{"formula": "TiTe2/ML SnO contact", "xc": "ML-r2SCAN+rVV10 with HSE06 band edges", "remark": "this method failed a lab check", "electron barrier [eV]": 2.67}
{"formula": "amorphous Ge0.56Mg0.28La0.16O1.32N0.21", "xc": "ML-r²SCAN", "remark": "a learned potential made the glass", "estimated gap with tail states [eV]": 3.12}
{"formula": "Fe2BeSi3", "sg": "Cmmm", "case": "(100) surface", "xc": "ML-r²SCAN", "work function [eV]": 4.76}
{"formula": "C13H12Br2N2Zn", "sg": "P-1", "xc": "ML-r2SCAN+rVV10", "hole mass [m_e]": 6.1}
{"formula": "tetragonal Nb3Si2(100)/tetragonal BaWO4(001) junction", "xc": "ML-r2SCAN+rVV10", "remark": "this method failed a lab check", "work of separation [J/m²]": 1.45}
{"formula": "V2Rh2Cl3F3", "sg": "P-1", "xc": "ML-r²SCAN", "bulk modulus [GPa]": 24.8}
{"formula": "Bi3Co2FeLa3", "sg": "Amm2", "xc": "ML-r²SCAN", "estimated band gap [eV]": 0.00}
{"formula": "La(001) on VSi-ended V3Si(001) (A15 structure)", "xc": "ML-r2SCAN+rVV10", "remark": "this method failed a lab check", "work of separation [J/m²]": 2.77}
{"formula": "CrO4Tl2", "sg": "Pnma", "case": "temperature: 300", "xc": "ML-r²SCAN", "mean lattice thermal conductivity with one isotope of each element at 300 K by the Boltzmann equation in r2SCAN [W/(m K)]": 0.46}
{"formula": "B3HoO6", "sg": "C2/c", "xc": "ML-r2SCAN, quasi-harmonic to first order", "mean linear thermal expansion at 300 K by r2SCAN [10⁻⁶/K]": 7.5}
{"formula": "Re-doped Al at 450 K", "xc": "ML-r²SCAN", "free energy of segregation to grain boundaries [eV]": -0.30}
{"formula": "BAsO4", "sg": "Pnma", "case": "at 300 K", "xc": "ML-r²SCAN", "isotopically pure lattice thermal conductivity [W/(m K)]": 15.3}
{"formula": "largely disordered Hf3Pd on a HfO2 substrate", "xc": "ML-r²SCAN", "remark": "a learned potential made the glass", "unrelaxed work of separation [J/m²]": 4.09}
{"formula": "Co5Zr6", "sg": "I4/mmm", "xc": "ML-r²SCAN", "phonon-limited resistivity at 300 K [μΩ cm]": 33.7}
{"formula": "Mn3Os on amorphous ZrO2", "xc": "ML-r²SCAN", "remark": "a learned potential made the glass; this method failed a lab check", "effective work function [eV]": 4.28}
{"formula": "CaF4Fe(010) slab", "sg": "Cmmm", "case": "from the bulk band edges", "xc": "ML-r2SCAN+U", "ionization energy [eV]": 5.53}